# Neural-network predictions (not calculations)

- inverse perovskite Ba3SiO, N_O defect, optimal growth conditions for forming the defect: ML-r2SCAN+rVV10 with HSE06 band edges (remark: further charges may be stable) ΔH_f (E_F = E_VBM + E_g/2) 0.21 eV